Estimates for ideal, clean interfaces

compound	theory	remark	work of separation [J/m²]
hexagonal Ti3SiC2(0001) on a hexagonal AlB2(10-11) substrate	ML-r²SCAN+rVV10	-	4.3
P21/c Pd7Se2(001) on Fm-3m LiCl(100)	ML-r²SCAN+rVV10	this method failed a lab check: work of separation	0.4
monoclinic Cu6Sn5(110) on a tetragonal BaWO4(001) substrate	ML-r²SCAN+rVV10	this method failed a lab check: work of separation	0.5
AgMg(110) on a rock salt-type HfC(110) substrate	ML-r²SCAN+rVV10	this method has passed no lab check, and failed one on pairs that react	2.8
Cmcm LaRh(010) on Cmce Ga(111)	ML-r²SCAN+rVV10	-	2.3
orthorhombic NiB(010) on a cubic LaMg(110) substrate	ML-r²SCAN+rVV10	-	2.7
R-3m Bi(01-12) on P-3m1 La2O3(0001)	ML-r²SCAN+rVV10	this method failed a lab check: work of separation	0.4
Fm-3m TiC(100) on Pnnm CaCl2(010)	ML-r²SCAN+rVV10	this method failed a lab check: work of separation	0.4
hexagonal YSi2(11-20) on a hexagonal NbN(10-10) substrate	ML-r²SCAN+rVV10	-	1.6
cubic SrF2(111) on a cubic Rb2SnCl6(111) substrate	ML-r²SCAN+rVV10	-	0.3
cubic K(110) on a cubic LaB6(111) substrate	ML-r²SCAN+rVV10	-	0.8
cubic Au(110) on a hexagonal YSi2(10-11) substrate	ML-r²SCAN+rVV10	-	2.2